Estimates, from a fitted model

# ML-estimated highest optical phonon frequency [meV]
Ir3Te4: 25.4
Ca0.3Tb1.7ZnO4: 84.3
CsFe3GeMo2O12: 119
NiLiAs (P4/nmm): 42.3
Bi12O: 23.9
TaTlOBr4: 75.2
Cu3TeSe3Cl: 31.7
Te0.36O0.64: 93.9